Estimates for ideal, clean interfaces

At the surrogate r2SCAN+rVV10 level, cubic YH2 (111) on an orthorhombic OsSb2 (110) substrate (remark: this method failed a lab check: work of separation) shows a separation work of 1.45 J/m².
At the surrogate r2SCAN+rVV10 level, tetragonal CuGaSe2 (110) on an orthorhombic ZrGeTe4 (010) substrate shows a separation work of 0.31 J/m².
At the surrogate r2SCAN+rVV10 level, P3121 IrGe4(0001) on Fm-3m Pd(111) shows a separation work of 3.38 J/m².
At the surrogate r2SCAN+rVV10 level, monoclinic LaVO4 (010) on a tetragonal CdGeAs2 (110) substrate shows a separation work of 0.72 J/m².
According to surrogate r2SCAN+rVV10, hexagonal HfB2 (10-11) on an orthorhombic NbB (010) substrate has a separation work of 4.38 J/m².
According to surrogate r2SCAN+rVV10, cubic LuPd (110) on a cubic KTaO3 (110) substrate (remark: this method failed a lab check: work of separation) has a separation work of 1.73 J/m².
At the surrogate r2SCAN+rVV10 level, hexagonal Ru (10-11) on an orthorhombic Ni2Si (001) substrate shows a separation work of 4.45 J/m².
According to surrogate r2SCAN+rVV10, orthorhombic MgB7 (011) on a tetragonal Ba2PbO4 (110) substrate has a separation work of 2.87 J/m².